Estimates, from a fitted model

For each compound: ML-estimated melting point [kelvin]; ML-estimated room-temperature thermal conductivity [W/(m K)]; ML-estimated Young's modulus [gigapascals]; ML-estimated volume per atom [Å³]
Zr-Pd compound Zr$_2$Pd$_7$ = 1953 46.8 220 15.53
Ag$_2$HgSnS$_4$ (silver mercury tin sulfide) = 1104 0.72 40 24.3
Zr-Fe compound ZrFe = 1805 45.9 170 16.30
Si$_{0.32}$Ge$_{0.68}$ = 1209 42.9 130 21.7
LiS$_2$ (lithium sulfide) = 698 2.91 54 17.83
Rb$_3$Tb$_3$CuSi$_3$S$_{13}$ = 1318 0.86 48 24.3
BrF (bromine(I) fluoride) = 250 1.32 15 21.9
Er-Ru-Ga compound Er$_{26}$Ru$_8$Ga$_9$ = 1311 1.07 90 23.3
InLaCl$_6$ (indium lanthanum chloride) = 819 0.87 32 26.5
ErSBr = 1582 2.68 41 28.2
Ge$_{0.98}$Co$_{0.02}$O$_2$ = 1435 24.3 150 11.62
TaGePt = 1730 5.6 160 15.66
V-Fe compound VFe$_2$ [P6$_3$/mmc] = 1735 14.5 240 11.96
Nd-Cd-Ni compound NdCd$_2$Ni$_9$ = 1445 19.1 160 13.79
Rh$_2$C (rhodium carbide) = 1643 19.2 220 11.56
Sm-Sn-Ir compound Sm$_{26}$Sn$_9$Ir$_8$ = 1495 2.35 80 26.7
Gd-Tm compound GdTm = 1585 9.0 64 31.2
Gd-Fe-In compound Gd$_{26}$Fe$_8$In$_9$ = 1212 2.03 69 26.4
Rb$_6$Ca$_3$Si$_5$O$_{16}$ = 1548 1.64 90 15.68
Li$_3$LaI$_6$ (lithium lanthanum iodide) = 797 0.499 24 33.5
Ti-Bi compound Ti$_{0.96}$Bi$_{0.04}$ [P6$_3$/mmc] = 1772 11.0 120 17.81
BiS$_3$ (bismuth sulfide) [Cmcm] = 864 1.52 43 24.0